Machine-learning estimates, not calculations

Compound & Theory & Remark & Interfacial work of separation [J/m²] \\
\hline
Gd$_2$BiO$_2$ (103) [I4/mmm] on Ca$_4$As$_2$O (001) [I4/mmm] & surrogate r2SCAN+rVV10 & this method failed a lab check: work of separation & 0.78 \\
RuAs$_2$ (010) [Pnnm] on MgMoN$_2$ (10$\bar{1}$0) [P6$_3$/mmc] & surrogate r2SCAN+rVV10 & - & 1.76 \\
LiGa (100) [Fd$\bar{3}$m] on TiO$_2$ (101) [P4$_2$/mnm] & surrogate r2SCAN+rVV10 & this method failed a lab check: work of separation & 1.47 \\
TiSe$_2$ (0001) [P$\bar{3}$m1] on Te$_3$SeO$_8$ (001) [P$\bar{1}$] & surrogate r2SCAN+rVV10 & this method failed a lab check: work of separation & 0.22 \\
Hf$_5$Ge$_3$ (0001) [P6$_3$/mcm] on KNdTe$_2$ (0001) [R$\bar{3}$m] & surrogate r2SCAN+rVV10 & this method failed a lab check: work of separation & 0.69 \\
YPt$_3$ (100) [Pm$\bar{3}$m] on RbAgO (110) [I4/mmm] & surrogate r2SCAN+rVV10 & this method failed a lab check: work of separation & 1.16 \\
TiAlN$_2$ (110) [P4/mmm] [rock salt (100)] on Rh (111) [Fm$\bar{3}$m] & surrogate r2SCAN+rVV10 & - & 3.14 \\
Sb (0001) [R$\bar{3}$m] on GaP (111)B [F$\bar{4}$3m] & surrogate r2SCAN+rVV10 & this method failed a lab check: work of separation & 0.64 \\
MnO$_2$ (110) [P4$_2$/mnm] on Xe (110) [Fm$\bar{3}$m] & surrogate r2SCAN+rVV10 & - & 0.41 \\
Ir (100) [Fm$\bar{3}$m] on PtSi (011) [Pnma] & surrogate r2SCAN+rVV10 & - & 4.43 \\
P4/mcc TaTe4(100) on Fd-3m LiGa(100) & surrogate r2SCAN+rVV10 & - & 1.03 \\
Sr (0001) [P6$_3$/mmc] on K$_2$S (110) [Fm$\bar{3}$m] & surrogate r2SCAN+rVV10 & this method failed a lab check: work of separation & 0.51 \\
Ti$_5$Te$_4$ (100) [I4/m] on Mg (10$\bar{1}$1) [P6$_3$/mmc] & surrogate r2SCAN+rVV10 & - & 0.6 \\
Ta (110)/rhombohedral perovskite-structured LaAlO$_3$ (10$\bar{1}$0) & surrogate r2SCAN+rVV10 & this method failed a lab check: a work of adhesion's change between two substrates & 1.88 \\
Fm-3m Ir(111) on C2/c Y2GeO5(110) & surrogate r2SCAN+rVV10 & this method failed a lab check: work of separation & 1.68 \\
MoGe$_2$ (001) [Pnma] on V$_2$MoO$_8$ (010) [Cmm2] & surrogate r2SCAN+rVV10 & this method failed a lab check: work of separation & 2.08 \\
HfN (100) [Fm$\bar{3}$m] on ThRh$_3$ (110) [Pm$\bar{3}$m] & surrogate r2SCAN+rVV10 & - & 3.67 \\
NiMnSb (111) [F$\bar{4}$3m] on Bi$_2$Se$_3$ (0001) [R$\bar{3}$m] & surrogate r2SCAN+rVV10 & this method failed a lab check: work of separation & 1.64 \\
CoGa$_3$ (100) [P4$_2$/mnm] on BaPd (010) [Cmcm] & surrogate r2SCAN+rVV10 & - & 1.91 \\
SiC (100) [F$\bar{4}$3m] on NaI (100) [Fm$\bar{3}$m] & surrogate r2SCAN+rVV10 & - & 0.97 \\
ZrB$_{12}$ (111) [Fm$\bar{3}$m] on Ir (100) [Fm$\bar{3}$m] & surrogate r2SCAN+rVV10 & - & 5.69 \\
Au (001)/Ti-terminated 211 MAX-structured Ti$_2$GaC (0001) & surrogate r2SCAN+rVV10 & this method has passed no lab check, and failed one on pairs that react & 4.53 \\
TmIn$_3$ (110) [Pm$\bar{3}$m] on Ir$_3$Si (101) [I4/mcm] & surrogate r2SCAN+rVV10 & - & 3.33 \\
I4/mcm Hf2Ge(101) on R-3m RbPrSe2(10-14) & surrogate r2SCAN+rVV10 & this method failed a lab check: work of separation & 1.1 \\